ML-r2SCAN+rVV10 predicts that Ni(001) on Nb2O5(110) (B-type pentoxide structure) (remark: this method failed a lab check) has a contact angle of 118 degrees.
ML-r2SCAN+rVV10 gives the interface between Pd(111) and β-silicon nitride-type Si3N4(10−10) (remark: this method failed a lab check) a contact angle of 73 degrees.
ML-r2SCAN+rVV10 predicts that the interface between Cd(0001) and Mo-ended Mo3Si(110) (remark: this method failed a lab check) has a contact angle of 0 degrees.
ML-r2SCAN+rVV10 gives the interface between In(101) and Pd-ended PdCoO2(0001) (remark: this method failed a lab check) a contact angle of 0 degrees.
ML-r2SCAN+rVV10 predicts that Rh(111) on Y2SiO5(001) (X2 oxyorthosilicate structure) (remark: this method failed a lab check) has a contact angle of 124 degrees.
ML-r2SCAN+rVV10 predicts that the interface between Au(111) and Al-ended AlB2(0001) (remark: this method failed a lab check) has a contact angle of 9 degrees.
ML-r2SCAN+rVV10 predicts that the interface between Ni(001) and Mo-ended Mo2B(001) (remark: this method failed a lab check) has a contact angle of 31 degrees.
ML-r2SCAN+rVV10 predicts that the interface between Be(0001) and CaSnO3(001) (remark: this method failed a lab check) has a contact angle of 82 degrees.
ML-r2SCAN+rVV10 predicts that the interface between Ni(111) and TaC(001) (remark: this method failed a lab check) has a contact angle of 67 degrees.
ML-r2SCAN+rVV10 gives Cd(0001) on TaN(001) (rock salt structure) (remark: this method failed a lab check) a contact angle of 1 degrees.
ML-r2SCAN+rVV10 gives the interface between Ca(001) and TaSi2(0001) (remark: this method failed a lab check) a contact angle of 0 degrees.
ML-r2SCAN+rVV10 gives TiN(001) on Al-ended AlB2(10−14) (aluminium diboride structure) (remark: this method failed a lab check) a contact angle of 96 degrees.
ML-r2SCAN+rVV10 predicts that the interface between Pt(111) and Ru-ended RuSi(111) (remark: this method failed a lab check) has a contact angle of 18 degrees.
ML-r2SCAN+rVV10 gives the interface between NiAl(110) and Si2N2O(110) (remark: this method failed a lab check) a contact angle of 99 degrees.
ML-r2SCAN+rVV10 gives the interface between Co(0001) and Mg-ended MgB2(0001) (remark: this method failed a lab check) a contact angle of 72 degrees.
ML-r2SCAN+rVV10 gives the interface between Cu(111) and TiB(101) (remark: this method failed a lab check) a contact angle of 27 degrees.
ML-r2SCAN+rVV10 gives the interface between TiAl(101) and quartz-type SiO2(0001) (remark: this method failed a lab check) a contact angle of 152 degrees.
ML-r2SCAN+rVV10 predicts that AgMg(110) on Nb2O5(110) (B-type pentoxide structure) (remark: this method failed a lab check) has a contact angle of 79 degrees.
ML-r2SCAN+rVV10 predicts that the interface between CuPd(110) and La-ended La2SiO5(010) (remark: this method failed a lab check) has a contact angle of 117 degrees.
ML-r2SCAN+rVV10 predicts that Na(110) on Ti-ended Ti3AlC2(0001) (312 MAX structure) (remark: this method failed a lab check) has a contact angle of 0 degrees.
ML-r2SCAN+rVV10 gives the interface between Ag(001) and Ta2Si(112) (remark: this method failed a lab check) a contact angle of 13 degrees.
ML-r2SCAN+rVV10 predicts that the interface between Ni(001) and Li2O(110) (remark: this method failed a lab check) has a contact angle of 119 degrees.
ML-r2SCAN+rVV10 gives the interface between In(101) and β-gallia-type Ga2O3(100) (remark: this method failed a lab check) a contact angle of 93 degrees.
ML-r2SCAN+rVV10 predicts that Pd(001) on WC-ended W2C(110) (ζ-Fe2N structure) (remark: this method failed a lab check) has a contact angle of 5 degrees.
ML-r2SCAN+rVV10 predicts that the interface between Os(0001) and W2B(101) (remark: this method failed a lab check) has a contact angle of 58 degrees.
ML-r2SCAN+rVV10 predicts that the interface between TiAl(101) and Ni2Si(210) (remark: this method failed a lab check) has a contact angle of 24 degrees.
ML-r2SCAN+rVV10 gives the interface between Pb(001) and LiCl(001) (remark: this method failed a lab check) a contact angle of 121 degrees.
ML-r2SCAN+rVV10 predicts that Ce(111) on YB2(10−11) (aluminium diboride structure) (remark: this method failed a lab check) has a contact angle of 32 degrees.
ML-r2SCAN+rVV10 predicts that the interface between Pd(111) and PtSi(111) (remark: this method failed a lab check) has a contact angle of 23 degrees.
ML-r2SCAN+rVV10 predicts that the interface between Au(001) and B-ended W2B(001) (remark: this method failed a lab check) has a contact angle of 6 degrees.
ML-r2SCAN+rVV10 gives the interface between Pd(111) and NbSi2(11−21) (remark: this method failed a lab check) a contact angle of 0 degrees.
ML-r2SCAN+rVV10 gives the interface between Zn(0001) and quartz-type GeO2(0001) (remark: this method failed a lab check) a contact angle of 116 degrees.